Surrogate-model predictions

ML-estimated HSE06 run on zinc-blende ZnSe, complex of B substituting for Zn and one Li atom in an interstitial position at nearest-neighbour separation finished: binding energy associated with B_Zn(+1) + Li_i(+1) → B_Zn–Li_i(+2) = -0.28 eV
estimated HSE06 run on rutile SnO2, 1NN complex of a single Al atom replacing Sn with Si occupying one Sn site (remark: shallow levels aren't counted) finished: transition level above valence band (+2/+1) = 0.07 eV
ML-predicted HSE06 run on CaF2, Pd interstitial carrying total charge 0, fluorite-type finished: migration barrier = 0.76 eV
surrogate HSE06 run on m-ZrO2, Lu in place of one Zr atom paired with N on the O site finished: binding energy of the complex formed via Lu_Zr(-1) + N_O(+5) → Lu_Zr–N_O(+4) = 1.17 eV